Surrogate-model predictions

* α-Al2O3 (R-3c), complex of the Be_Al substitutional defect and the Hf_Al substitutional defect at nearest-neighbour separation: surrogate HSE06 (remark: shallow levels aren't counted) position of the -1/-2 level above the VBM 7.75 eV
* wurtzite GaN, Te on N's site next to a vacancy of N: ML-estimated HSE06 (remark: shallow levels aren't counted) thermodynamic +2/+1 level above the valence band 2.33 eV
* α-quartz SiO2, complex of substitutional P on the O site and C on the Si sublattice at nearest-neighbour separation: estimated HSE06 (remark: shallow levels aren't counted) ε(0/-1) − E_V 4.75 eV
* monoclinic HfO2, substitutional Y on the Hf sublattice paired with a missing Hf atom: estimated HSE06 (remark: shallow levels aren't counted) -1/-3 level relative to the VBM 2.16 eV